1. AgCoTeO6 [Cc]: ML-r2SCAN+U and HSE06 ε∞ 7.31
2. a-Sb37Te12S51 (at.%): ML-r2SCAN+D3 (remark: a learned potential made the glass) energy of formation (E_form) -0.17 eV per atom